Machine-learning estimates for known or invented materials.

Within ML-r2SCAN, orthorhombic Ni₈GeP₂ [Immm] is found to have an interband ε2 (5 eV) of 7.31. Within ML-r2SCAN, rhombohedral Zn₂MgO₄ [R3m] (at a temperature of 300 K) is found to have a median speed (heat carriers) of 3.23 km/s. monoclinic KIn₂SnF₁₁ [P2₁] was studied in ML-r2SCAN, where its electron density of states mass equals 0.60 m_e. Within ML-r²SCAN+rVV10, monoclinic ZrTiS₄ [C2/m] is found to have a cohesive energy of 5.51 eV/atom. Within ML-r2SCAN, cubic LiTe₂TaS₄ [I2₁3] is found to have a predicted least direct gap slope with log volume of 1.51 eV. Within ML-r2SCAN, NdCrGe3 [Imm2] is found to have a permittivity at 633 nm (ε2) of 24.9. Within ML-r2SCAN, triclinic Ru₂Rh₅Zn₅ [P1̄] is found to have a states at Fermi level with spin-orbit coupling of 0.580 per eV per atom. Within ML-r2SCAN, rhombohedral LiHF₂ [R3̄m] (at a temperature of 300 K) is found to have a median speed (heat carriers) of 3.40 km/s. Within ML-r2SCAN, Zn4CoRu2Au [I4/mmm] is found to have a plasmonic quality −ε1/ε2 at 633 nm of 0.14. La8Pt5Au [I-4] was studied in ML-r2SCAN, where its reflectance (dip in reflectance) equals 29.2 %. Within ML-r2SCAN, tetragonal CaMnCoP₂ [I4̄m2] is found to have a resistivity times mean free path of 26.4 ×10⁻¹⁶ Ω m². Within ML-r2SCAN, tetragonal Y₂TiGa₄Ge₃ [P4̄m2] is found to have a permittivity at 633 nm (ε2) of 26.7.